Machine-learning estimates, not calculations

estimated hybrid DFT (HSE06) predicts that a Ni–P defect pair (Ni(Hf)–P(Hf)) in m-HfO₂ has an association energy for (Ni(Hf)–P(Hf))[4−] from Ni(Hf)[3−] + P(Hf)[−] (energy released on pairing) of 0.18 eV.
ML-predicted hybrid DFT (HSE06) predicts that N on O's site next to interstitial Be in anatase TiO2 [I41/amd] has an association energy for (N(O)–Beᵢ)[8+] from N(O)[6+] + Beᵢ[2+] (energy released on pairing) of -1.05 eV.
surrogate hybrid DFT (HSE06) gives an In–La defect pair (In(Zr)–La(Zr)) in monoclinic ZrO₂ an association energy for (In(Zr)–La(Zr))[+] from In(Zr)[+] + La(Zr)[0] (energy released on pairing) of 1.27 eV.
ML-estimated hybrid DFT (HSE06) predicts that a P–Sn defect pair (P(Si)–Sn(Si)) in 4H-SiC has an association energy for (P(Si)–Sn(Si))[+] from P(Si)[+] + Sn(Si)[0] (energy released on pairing) of 0.03 eV.
ML-hybrid DFT (HSE06) gives a Cl–Cl defect pair (Cl(O)–Cl(O)) in α-SnO an association energy for neutral pair from neutral constituents (energy released on pairing) of -0.13 eV.
estimated hybrid DFT (HSE06) gives a Cl–K defect pair (Cl(O)–K(In)) in bixbyite In₂O₃ [#206] an association energy for neutral pair from neutral constituents (energy released on pairing) of 2.54 eV.
surrogate hybrid DFT (HSE06) predicts that Cd on Ga's site next to interstitial Cl in zinc-blende GaP [F-43m] has an association energy for n-type limit, EF = Ec (energy released on pairing) of -0.14 eV.
ML-estimated hybrid DFT (HSE06) predicts that a Cl–K defect pair (Cl(P)–Kᵢ) in zinc-blende InP has an association energy for p-type limit, EF = Ev (energy released on pairing) of -0.62 eV.
estimated hybrid DFT (HSE06) gives a vacancy–Co defect pair (V(Si)–Coᵢ) in diamond cubic Si [#227] an association energy for neutral pair from neutral constituents (energy released on pairing) of 2.11 eV.
ML-predicted hybrid DFT (HSE06) gives a Fe–Y defect pair (Fe(Zr)–Y(Hf)) in ZrHfO₄ [#7] (an ordered alloy) an association energy for n-type limit, EF = Ec (energy released on pairing) of -0.37 eV.
estimated hybrid DFT (HSE06) predicts that a Ga–N defect pair (Ga(Si)–Nᵢ) in alpha-quartz SiO₂ [#154] has an association energy for n-type limit, EF = Ec (energy released on pairing) of -1.19 eV.
ML-predicted hybrid DFT (HSE06) predicts that a Ga–C defect pair (Ga(C)–Cᵢ) in cubic diamond (C) has an association energy for (Ga(C)–Cᵢ)[2−] from Ga(C)[−] + Cᵢ[−] (energy released on pairing) of 1.45 eV.
ML-predicted hybrid DFT (HSE06) predicts that an Al–Na defect pair (Al(Mo)–Na(Mo)) in 2H-MoS₂ [#194] has an association energy for (Al(Mo)–Na(Mo))[2−] from Al(Mo)[−] + Na(Mo)[−] (energy released on pairing) of 0.72 eV.
ML-hybrid DFT (HSE06) gives a La–Nb defect pair (La(Ga)–Nb(In)) in ZnGaInO₄ [#10] (an ordered alloy) an association energy for (La(Ga)–Nb(In))[2+] from La(Ga)[0] + Nb(In)[2+] (energy released on pairing) of 0.2 eV.
estimated hybrid DFT (HSE06) gives a vacancy–Fe defect pair (V(Al)–Feᵢ) in w-AlN an association energy for neutral pair from neutral constituents (energy released on pairing) of 5.56 eV.
ML-hybrid DFT (HSE06) predicts that a Mo–vacancy defect pair (Mo(Ga)–V(O)) in beta-Ga₂O₃ has an association energy for (Mo(Ga)–V(O))[0] from Mo(Ga)[0] + V(O)[0] (energy released on pairing) of 0.4 eV.